Surrogate-model predictions

Crystal, Method, Remark, Result
film of hexagonal Zn(0001) on WC-type ZrTe(10-10), ML-r2SCAN+rVV10, -, work of separation per unit area 0.58 J/m2
film of CrB-type NiB(010) on orthorhombic LaAsTe(001), ML-r2SCAN+rVV10, this method failed a lab check: work of separation, work of separation per unit area 1.33 J/m2
film of hexagonal La(0001) on orthorhombic Cd2GeAs4(100), ML-r2SCAN+rVV10, this method failed a lab check: work of separation, work of separation per unit area 2.1 J/m2
film of pyrite-type PdAs2(110) on cubic ZnGa2O4(110), ML-r2SCAN+rVV10, this method failed a lab check: work of separation, work of separation per unit area 1.16 J/m2
P63/mmc NiSb(10-11) on P-3m1 Sb2Te(0001), ML-r2SCAN+rVV10, -, work of separation per unit area 1.28 J/m2
film of CsCl-type VTc(100) on cubic BaTe(100), ML-r2SCAN+rVV10, this method failed a lab check: work of separation, work of separation per unit area 1.51 J/m2
film of face-centered cubic Au(110) on tetragonal NbRu(110), ML-r2SCAN+rVV10, -, work of separation per unit area 3.51 J/m2
film of orthorhombic Ti9Se2(010) on cubic Ge(111), ML-r2SCAN+rVV10, this method failed a lab check: work of separation, work of separation per unit area 1.81 J/m2
film of cubic YB12(100) on tetragonal Cu2ZnGeS4(001), ML-r2SCAN+rVV10, this method failed a lab check: work of separation, work of separation per unit area 1.47 J/m2
B-terminated aluminium diboride-type AlB2(0001) covered by Co(0001), ML-r2SCAN+rVV10, "this method has passed no lab check, and failed one on pairs that react", interface separation energy 4.15 J/m2
film of rhombohedral Al2O3(01-12) on rhombohedral Ga2O3(10-11), ML-r2SCAN+rVV10, -, work of separation per unit area 2.18 J/m2
film of rutile-type IrO2(101) on tetragonal ZnSnAs2(110), ML-r2SCAN+rVV10, this method failed a lab check: work of separation, work of separation per unit area 1.48 J/m2
film of cubic YSe(100) on B3 AlSb(110), ML-r2SCAN+rVV10, this method failed a lab check: work of separation, work of separation per unit area 0.82 J/m2
film of body-centered cubic Mo(100) on NaCl-type HgPo(100), ML-r2SCAN+rVV10, -, work of separation per unit area 3.12 J/m2
film of rhombohedral Sb(0001) on wurtzite-kesterite Ag2ZnSiS4(010), ML-r2SCAN+rVV10, this method failed a lab check: work of separation, work of separation per unit area 0.35 J/m2
Fm-3m ZrN(100) on I41md NbAs(001), ML-r2SCAN+rVV10, -, work of separation per unit area 2.7 J/m2
Pm-3m Pd3Sn(110) on Fm-3m Al(110), ML-r2SCAN+rVV10, -, work of separation per unit area 4.55 J/m2
film of B2 PrHg(111) on tetragonal TiAl3(101), ML-r2SCAN+rVV10, -, work of separation per unit area 2.48 J/m2
film of antifluorite Rh2P(100) on cubic YSe(100), ML-r2SCAN+rVV10, -, work of separation per unit area 2.97 J/m2
film of orthorhombic TiGe2(010) on rhombohedral Fe2O3(0001), ML-r2SCAN+rVV10, this method failed a lab check: work of separation, work of separation per unit area 1.84 J/m2
film of tetragonal VNi3(001) on pyrochlore Bi2Ru2O7(100), ML-r2SCAN+rVV10, -, work of separation per unit area 3.16 J/m2
P-31c Ti6O(10-10) on P63/m Nb3S4(10-10), ML-r2SCAN+rVV10, -, work of separation per unit area 3.03 J/m2
film of cubic AuZn(100) on orthorhombic perovskite SrNbO3(100), ML-r2SCAN+rVV10, -, work of separation per unit area 1.93 J/m2
film of cubic NiAl(110) on α-GaF3(10-14), ML-r2SCAN+rVV10, this method failed a lab check: work of separation, work of separation per unit area 1.5 J/m2
Sn-terminated orthorhombic perovskite-type CaSnO3(010) covered by Ta(110), ML-r2SCAN+rVV10, this method failed a lab check: a work of adhesion's change between two substrates, interface separation energy 3.97 J/m2
film of body-centered cubic Nb(111) on hexagonal LiO(10-10), ML-r2SCAN+rVV10, this method failed a lab check: work of separation, work of separation per unit area 5.47 J/m2
film of hexagonal Ti2AlC(0001) on B3 BeTe(111)A, ML-r2SCAN+rVV10, this method failed a lab check: work of separation, work of separation per unit area 2.62 J/m2
Ta-terminated CuAl2-type Ta2B(001) covered by Pb(111), ML-r2SCAN+rVV10, "this method has passed no lab check, and failed one on pairs that react", interface separation energy 2.44 J/m2
film of hexagonal WN(10-10) on cubic Pd3Sn(111), ML-r2SCAN+rVV10, -, work of separation per unit area 1.45 J/m2
film of cubic Ir(110) on hexagonal LiO(11-20), ML-r2SCAN+rVV10, this method failed a lab check: work of separation, work of separation per unit area 3.77 J/m2
film of monoclinic TaAs2(20-1) on hexagonal close-packed Os(10-11), ML-r2SCAN+rVV10, -, work of separation per unit area 3.74 J/m2
film of hexagonal MoC(10-10) on rhombohedral RbDyS2(0001), ML-r2SCAN+rVV10, this method failed a lab check: work of separation, work of separation per unit area 0.4 J/m2